Machine-learning estimates, not calculations

polar orthorhombic HfO2, carbon at a hafnium site next to interstitial fluorine by surrogate HSE06 → binding energy (positive if they attract) (C_Hf(+1) + F_i(0) → C_Hf–F_i(+1)) 1.23 eV
cubic GaAs, Ca_Ga-C_i pair by ML-HSE06 (remark: shallow levels aren't counted) → charge transition level (0/-1) below the conduction band minimum 0.74 eV
3C-SiC, Y on Si moving with a neighbouring V_Si carrying total charge +1 by ML-estimated HSE06 → rate-limiting migration barrier 6.63 eV
alpha-GaN, nearest-neighbor pair of a Fe interstitial and an extra, interstitial C atom by ML-predicted HSE06 (remark: shallow levels aren't counted) → +1/0 level, VBM-referenced 2.33 eV
wurtzite AlN, Cd at an Al site next to La in place of one Al atom by ML-predicted HSE06 (remark: shallow levels aren't counted) → charge transition level (+2/+1) below the conduction band minimum 5.58 eV
zinc-blende GaP, 1NN complex of substitutional Re on the Ga site with Nb at a site normally held by Ga by ML-HSE06 → binding energy for all-neutral constituents 0.35 eV
cubic BN, Hf_B-Si_B pair by ML-predicted HSE06 (remark: shallow levels aren't counted) → ε(-1/-2) referenced to the valence band edge 5.73 eV
θ-Al2O3, Li substituting for Al with a single Ba atom replacing Al as its nearest neighbour by surrogate HSE06 (remark: shallow levels aren't counted) → +1/0 thermodynamic level (from VBM) 1.14 eV